- Y₃ThMg₄Sc₈Pd₈ [I4/mmm, No. 139]: ML-DFT (r2SCAN) bulk modulus K 75 GPa
- K₂Ca₂MgInP₃(101̄) surface [P1̄, No. 2]: ML-r2SCAN+rVV10 surface energy σ 0.53 J/m^2
- CuZrF6 [R-3], (0001) surface, from the bulk band edges: ML-hybrid DFT (HSE06) E_vac − E_VBM 10.05 eV
- K3CoO4 [I-42m], at 300 K: ML-r2SCAN+U isotopically pure lattice thermal conductivity 1.38 W m-1 K-1
- La₂Ru₂Cu₄As₅(001) surface [I4/mmm, No. 139]: ML-DFT (r2SCAN) surface energy σ 0.76 J/m^2
- TaC(100)/1L BiOCl contact: ML-r2SCAN+rVV10 work of adhesion W_adh for rigid separation 0.48 J/m^2
- non-crystalline Sr-Si-O-N (cation ratio Sr:Si = 62:38, N/(N+O) = 0.34): ML-hybrid DFT (HSE06) (remark: a learned potential made the glass) predicted bandgap with tail states 3.13 eV
- BaLa₂Au₆ [R3̄m, No. 166]: ML-DFT (r2SCAN) G-modulus 14.6 GPa
- Cd(0001) on top of BaCu₂S₂(001): ML-r2SCAN+rVV10 with HSE06 band edges (remark: this method failed a lab check) n-type barrier height 1.35 eV
- NaBa₃SbS₆ [R3̄c, No. 167], temperature: 300: ML-r2SCAN+rVV10 κ_L (avg., isotopically pure, 300 K, r2SCAN-BTE) 1.86 W m-1 K-1
- 4H-SiC(0001) with a VSn₂ overlayer: ML-r2SCAN with HSE06 band edges (remark: this method failed a lab check) n-type barrier height 1.03 eV
- HfCu₂Si₂ [I4/mmm, No. 139]: ML-DFT (r2SCAN) intraband plasma frequency 4.10 eV
- Cs₂UO₂(As₂O₇) [Pmmn, No. 59], interstitial Cs: ML-hybrid DFT (HSE06) (remark: further charges may be stable) (0/+) thermodynamic transition level above the valence band edge 3.42 eV
- Si [Fd3̄m, No. 227], substitutional Sn impurity: an ML model of the study of a defect (r2SCAN, against HSE06's band edges) (remark: further charges may be stable) formation energy of the defect with the Fermi level at mid-gap, under growth conditions that favour it 0.61 eV
- PtS₂(001) surface [P4/nmm, No. 129]: ML-r2SCAN+rVV10 E_vac − E_VBM 5.72 eV
- Td-WTe₂/1L ZrNCl contact: ML-r2SCAN+rVV10 work of adhesion W_adh for rigid separation 0.22 J/m^2
- La12GaCu8Si3 [Amm2], (001) surface: an ML model of the study of adsorption in HSE06 (starting from r2SCAN+rVV10's structures) E_ads(O) from HSE06 -2.39 eV
- Sc₂Si₂O₇ [P2₁/c, No. 14], F replacing O, Δμ at the growth limit of lowest defect ΔH_f: ML-r2SCAN with HSE06 band edges (remark: further charges may be stable) defect formation enthalpy with the Fermi energy at midgap 0.08 eV
- non-crystalline Sb–Se–S (12 at.% Sb, 79 at.% Se and 9 at.% S): ML-r2SCAN+rVV10 (remark: a learned potential made the glass) elastic modulus 13.4 GPa
- ScGaO3 [R-3c], Ga and Sc on each other's sites, charge: 0: ML-DFT (r2SCAN) site-exchange energy for two neighboring atoms 0.69 eV
- non-crystalline TaHfSiOx (Ta:Hf:Si = 65:23:12): ML-DFT (r2SCAN) (remark: a learned potential made the glass) ε(0) 15.4
- K6GaP3 [P21/m]: ML-r2SCAN+rVV10 electron band mass 0.29 m_e
- Sr3PbTa2O9 [P-3m1]: ML-DFT (r2SCAN) G-modulus 51 GPa
- non-crystalline Al-Hf-Si-Zr-O-N (cation ratio Al:Hf:Si:Zr = 38:29:27:6, N/(N+O) = 0.2): ML-r2SCAN+rVV10 (remark: a learned potential made the glass) formation energy per atom (E_form) -2.89 eV per atom